Values estimated by a neural network for real and hypothetical materials

## Au₂P₂S₆ [Pm, monoclinic]
ML-r²SCAN results
CBM effective mass: 0.55 m_0

## SrSiP₂O₈ [C2/m, monoclinic], vacant strontium site, at the allowed chemical potentials that minimize its formation energy
ML-r²SCAN with HSE06 band edges results
remark: further charges may be stable
formation energy with the Fermi level at midgap: -0.71 eV

## rhombohedral bismuth ferrite (112̄0) on skutterudite iridium triarsenide (110)
ML-r²SCAN+rVV10 with HSE06 band edges results
valence-band edge of BiFeO₃ above that of IrAs₃: -2.50 eV

## Cu₃Ta [I4/mmm, tetragonal]
ML-PBEsol + spin-orbit coupling results
room-temperature resistivity: 17.3 μΩ·cm

## Ba₂CMoO₆ [I4/mmm, tetragonal]
ML-r²SCAN+U results
m_h: 2.84 m_0

## cubic lanthanum phosphide (100)/zircon-type thorium silicate (100) interface
ML-r²SCAN+rVV10 results
remark: this method failed a lab check
separation work: 0.93 J/m^2

## melt-quenched amorphous As₅Ge₁₃Se₅₀Te₃₂
ML-r²SCAN+rVV10 results
remark: a learned potential made the glass
Young modulus: 15.7 GPa

## amorphous Zr67Ba33 oxide
ML-r²SCAN with HSE06's shift results
remark: a learned potential made the glass; this method failed a lab check
predicted optical band gap (Tauc): 5.23 eV

## cubic lead telluride (100) on monoclinic alumina(100)
ML-r²SCAN+rVV10 with HSE06 band edges results
valence-band edge of PbTe above that of Al₂O₃: 3.17 eV

## CdSrSbCl [P1̄, triclinic]
ML-r²SCAN and r²SCAN+rVV10 results
static dielectric constant ε_0: 14.3

## Li2SnSiO2N2 [Pmn21]
ML-HSE06 results
predicted energy gap: 3.49 eV

## bilayer Hf₂TeI₂
ML-r²SCAN+rVV10 results
remark: this method failed a lab check
interfacial work of separation: 0.290 J/m^2